README: all listed values are machine-learned estimates of what the stated method would give and should not be cited as calculations or measurements. Some random noise has been added.

Here the neutral-state binding energy for a defect pair in zinc-blende CdTe with Cr occupying one Cd site next to Mo substituting for Cd is given by ML-estimated HSE06 as about 0.36 eV.
Applied to an extra Al atom between lattice sites as a nearest neighbour of an interstitial Co atom in quartz-type GeO2 (remark: all defects neutral), ML-estimated HSE06 gives the defect-pair binding energy as 1.3 eV.
At the ML-estimated HSE06 level, the binding energy (separated minus paired, all defects neutral) for Si2N2O (Cmc21) containing substitutional Te on the O site and one Ru atom in an interstitial position as nearest neighbours is 0.13 eV.
For the pair stabilization energy (energy saved by combining two neutral defects into a neutral complex) for Bi on the O sublattice with an interstitial Sc atom as its nearest neighbour in α-quartz SiO2, the ML-estimated HSE06 value is 3.8 eV.
If ML-estimated HSE06 is used for monolayer WSe2 with one S atom in place of a host Se atom sitting right next to substitutional C on the W site (remark: all defects neutral), the resulting pairwise binding energy is about 0.4 eV.
